Estimates only: a machine-learned model predicted what each named method would give, and no value below is a calculation or measurement. Some random noise has been added.

Note on the Ru(0001)/γ-LiAlO2-type LiAlO2(100) interface with 4.2 atoms/nm² of Si (remark: not checked against measurements): work of separation (relaxed, with the impurity staying on whichever surface gives the lower energy) with estimated r2SCAN is about 0.6 J/m2.
Here the binding energy (separated minus paired, all defects neutral) for Ta occupying one Ge site paired with substitutional Ti on the Ge site at nearest-neighbour distance in GeO2 (P42/mnm) is given by estimated HSE06 as 0.82 eV.
According to estimated HSE06, the total neutral-cluster binding energy for a vacancy with two Bi and one Mg on neighbouring lattice sites in Si equals 6.1 eV.
For the segregation energy (best interface site versus semiconductor bulk, negative values favour pile-up) of an extra C atom between lattice sites placed at the ZrGe2 (C49)-on-SiGe(110) interface (remark: an idealized interface), estimated r2SCAN yields about -2.48 eV.
Estimated r2SCAN segregation energy per atom (most stable interface position minus a position inside the semiconductor) for the Gd3Si5/SiGe(110) interface with a substitutional Bi atom (remark: an idealized interface): about -2.0 eV.
Evaluating the film-substrate work of separation (including relaxation, with the impurity remaining on the surface where it is more stable) for Pd(001)/BaO-ended cubic perovskite-type BaTiO3(001) with 11.3 atoms of Ti per square nanometre between film and substrate (remark: this method failed a lab check: a work of adhesion's change between two substrates) with estimated r2SCAN+rVV10 gives about 1.9 J/m².
Estimated r2SCAN | a layer of Ru(0001) on a substrate of Al2SiO5(001) (andalusite structure) with 1.1e15 atoms/cm² of F sandwiched between them (remark: not checked against measurements) | work of separation after relaxation | 0.8 J/m2
With exchange and correlation described by estimated HSE06, the neutral binding energy (referenced to the two isolated neutral defects, positive if pairing is favoured) for the 1NN complex of vanadium at an interstitial site with a single Mn interstitial in In0.5Ga0.5As, with In and Ga in alternate (001) planes (the real alloy is mostly random) is 3.09 eV.
Estimated HSE06 predicts the vacancy-dopant cluster binding energy (amount by which the neutral cluster lies below all its isolated neutral parts) for the dopant-decorated vacancy MgZnV in Si to be 3.76 eV.
Estimated r2SCAN+rVV10 predicts the relaxed separation energy per unit area for the Au(111)/rock salt-type NbN(001) interface after the addition of a sheet density of 2.8e14 S atoms per cm² (remark: this method has passed no lab check, and failed one on pairs that react) to be 1.07 J/m².
The estimated HSE06 prediction for the binding energy (neutral pair relative to its separate neutral parts, positive if bound) of the W-on-Ti substitution directly beside an interstitial Al atom in rutile TiO2 is 1.2 eV.
If estimated r2SCAN+rVV10 is used for an interface holding 4.8e14 atoms/cm² of N between Ru(0001) and Si-ended X1 oxyorthosilicate-type La2SiO5(010) (remark: this method failed a lab check: a work of adhesion's change between two substrates), the resulting relaxed separation work (lower of the values for leaving the impurity on the film or on the substrate) is 1.1 J/m².
According to estimated HSE06, the pair binding energy (neutral charge states, negative if unbound) for O at a site normally held by Si and the Au interstitial side by side in silicon equals 2.43 eV.
If estimated HSE06 is used for the vacancy-dopant cluster PAl2V in Si (Fd-3m) (remark: all defects neutral), the resulting overall binding energy is 4.5 eV.
The entry for an interstitial Ni atom at the Ge(111) face beneath a layer of Ti3Ir (remark: an idealized interface) records the estimated r2SCAN interfacial dopant segregation energy as -1.9 eV.
The short answer is that the estimated HSE06 association energy (energy released on pairing, with all species neutral) for a single S atom replacing O and substitutional Ag on the Si site on neighbouring sites in α-quartz SiO2 is 1.72 eV.
In this work, the relaxed film-substrate work of separation for the Cu(111)/corundum-type In2O3(01-12) stack with 3.9 N atoms per square nanometre between the layers (remark: not checked against measurements) at the estimated r2SCAN level is 1.0 J/m2.
